Surrogate-model predictions

At the surrogate r2SCAN+rVV10 level, the 1T-PtTe2(0001)/hexagonal molybdenum phosphide (10-11) interface shows a work of separation W_sep of 1.5 J m⁻². At the surrogate r2SCAN+rVV10 level, the FeSi-type PdGa(111)/cubic CoGa(110) interface shows a work of separation W_sep of 2.7 J m⁻². According to surrogate r2SCAN+rVV10, the hexagonal Pt2Ge(10-11)/hexagonal titanium monoselenide (10-10) interface has a work of separation W_sep of 2 J m⁻². According to surrogate r2SCAN+rVV10, the hexagonal Ti2AlC(0001)/hexagonal titanium(10-11) interface has a work of separation W_sep of 4.3 J m⁻². At the surrogate r2SCAN+rVV10 level, I41/amd WB(001) on R-3m Y2C(0001) shows a work of separation W_sep of 3.6 J m⁻². At the surrogate r2SCAN+rVV10 level, the tetragonal titanium trialuminide (112)/monoclinic molybdenum dioxide (010) interface shows a work of separation W_sep of 2.8 J m⁻². At the surrogate r2SCAN+rVV10 level, I41md NbAs(001) on Fm-3m NaF(100) (remark: this method failed a lab check: work of separation) shows a work of separation W_sep of 0.4 J m⁻². According to surrogate r2SCAN+rVV10, the fluorite-type PtIn2(111)/rhombohedral SnSb2Te4(0001) interface (remark: this method failed a lab check: work of separation) has a work of separation W_sep of 0.6 J m⁻². At the surrogate r2SCAN+rVV10 level, the tetragonal copper aluminum diselenide (110)/tetragonal nickel fluoride (100) interface shows a work of separation W_sep of 0.5 J m⁻². According to surrogate r2SCAN+rVV10, ruthenium(0001) bonded to palladium monosilicide (011) (remark: this method has passed no lab check, and failed one on pairs that react) has a work of separation W_sep of 3.9 J m⁻². At the surrogate r2SCAN+rVV10 level, the orthorhombic zinc silicon nitride (100)/cubic sodium chloride (100) interface shows a work of separation W_sep of 0.5 J m⁻². According to surrogate r2SCAN+rVV10, the cubic dititanium carbide (110)/orthorhombic lanthanum yttrium oxide (100) interface (remark: this method failed a lab check: work of separation) has a work of separation W_sep of 2.6 J m⁻². At the surrogate r2SCAN+rVV10 level, Fm-3m Ca(111) on P-6m2 LiPd(10-10) shows a work of separation W_sep of 2.6 J m⁻². According to surrogate r2SCAN+rVV10, the cubic AuZn(110)/rhombohedral CaSnF6(01-12) interface (remark: this method failed a lab check: work of separation) has a work of separation W_sep of 0.5 J m⁻². According to surrogate r2SCAN+rVV10, ruthenium aluminide (110) bonded to calcium titanate (001) (remark: this method failed a lab check: a work of adhesion's change between two substrates) has a work of separation W_sep of 1.5 J m⁻². According to surrogate r2SCAN+rVV10, the rhombohedral Zr3O(0001)/tetragonal barium titanate (100) interface (remark: this method failed a lab check: work of separation) has a work of separation W_sep of 3.3 J m⁻². According to surrogate r2SCAN+rVV10, the body-centered cubic niobium(110)/tetragonal zirconium dihydride (101) interface has a work of separation W_sep of 3 J m⁻². According to surrogate r2SCAN+rVV10, I4/mmm Ca4P2O(001) on P212121 Ag2SiO3(001) has a work of separation W_sep of 1.8 J m⁻². At the surrogate r2SCAN+rVV10 level, the tetragonal ditungsten boride (101)/face-centered cubic palladium(111) interface shows a work of separation W_sep of 4.9 J m⁻². At the surrogate r2SCAN+rVV10 level, Ni(001) on WSi2(110) (molybdenum disilicide structure) (remark: this method has passed no lab check, and failed one on pairs that react) shows a work of separation W_sep of 4.7 J m⁻². At the surrogate r2SCAN+rVV10 level, the hexagonal close-packed osmium(0001)/cubic MgAu(110) interface shows a work of separation W_sep of 3.1 J m⁻². At the surrogate r2SCAN+rVV10 level, I-42d CaGeN2(001) on P-4m2 Si3Ge(110) [diamond structure (100)] shows a work of separation W_sep of 2.6 J m⁻². According to surrogate r2SCAN+rVV10, the hexagonal rhenium(10-10)/face-centered cubic gold(100) interface has a work of separation W_sep of 3.4 J m⁻². According to surrogate r2SCAN+rVV10, the chalcopyrite-type CuPN2(110)/trigonal zirconium disulfide (0001) interface has a work of separation W_sep of 0.6 J m⁻².